Estimates, from a fitted model

Each compound, then its ML-estimated Debye temperature [K]
Ga2Ni: 340
Co$_2$W: 440
Er$_{0.91}$V$_{0.09}$ [Im$\bar{3}$m, no. 229]: 170
PrSb₁₂Os₄Pb: 260
AgBi$_4$Cu$_3$O$_{12}$: 310
Ni$_{0.85}$V$_{1.8}$Ti$_{0.2}$Se$_4$: 270
Ga$_8$SnLu$_2$ [P4/mmm, no. 123]: 240
HoYbGe: 230
LaGa2Rh3: 390
Ni$_9$Al$_{14}$Eu: 500
LaGe3Ru: 300
CuCrCo$_2$ [R3m, no. 160]: 440
Pd$_6$Ge$_5$: 280
Eu$_3$Cd$_3$Si$_3$H$_8$C$_2$: 280
Sn2Pt3: 240
Ba$_{0.62}$Ge$_{0.2}$Te$_{0.38}$Se$_{0.8}$: 170
Pt0.9Rh0.1: 240
AgBaSi$_3$: 370
Tb$_2$Cr$_{17}$ [R$\bar{3}$m, no. 166]: 450
AlCr: 540
CuTiNbTa [Im$\bar{3}$m, no. 229]: 280
In7Pt2Se: 200
Sr$_2$CuTe$_{0.68}$W$_{0.32}$O$_6$: 400
S2P5: 240
GdAl [Pm$\bar{3}$m, no. 221]: 280
Zr$_3$Se: 260
Au$_5$Fe$_8$Y$_2$Yb: 260
Cu$_2$ZnO$_4$ [I4$_1$/a, no. 88]: 420
Mo$_2$Ba: 180
SnMgBa: 220
Ca2Zn2BeSn2As6: 280
VNbZr$_2$O$_6$: 510